Surrogate-model predictions

We ran ML-predicted HSE06 hybrid DFT on Cd migration by the interstitial mechanism in SiC in F-43m (3C, charge +2) and found that its migration barrier is 2.1 eV.
We ran ML-r2SCAN meta-GGA on migration of the As interstitial in tetragonal SnO in P4/nmm, no. 129 (+1 charge state) and found that its migration barrier is 0.81 eV.
When migration of the Ge interstitial in tetragonal ZrO2 in P42/nmc, no. 137 (+4 charge state) is calculated with ML-r2SCAN meta-GGA, the migration barrier is 2.52 eV.
When migration of the B interstitial in zinc-blende AlAs in F-43m, no. 216 (+3 charge state) is calculated with ML-predicted HSE06 hybrid DFT, the migration barrier is 0.97 eV.
When the Na–vacancy pair moving on the Y sublattice in bixbyite Y2O3 in Ia-3, no. 206 (-5 charge state) is calculated with ML-r2SCAN meta-GGA, the migration barrier is 2.29 eV.
When the S–vacancy pair moving on the N sublattice in orthorhombic Si2N2O in Cmc21, no. 36 (-2 charge state) is calculated with ML-estimated HSE06 hybrid DFT, the migration barrier is 4.93 eV.
We ran surrogate r2SCAN meta-GGA on migration of the Cr interstitial in zinc-blende ZnTe in F-43m, no. 216 (+1 charge state) and found that its migration barrier is 0.51 eV.
We ran estimated r2SCAN meta-GGA on Bi migration by the interstitial mechanism in BAs in F-43m (zinc-blende, charge +1) and found that its migration barrier is 1.85 eV.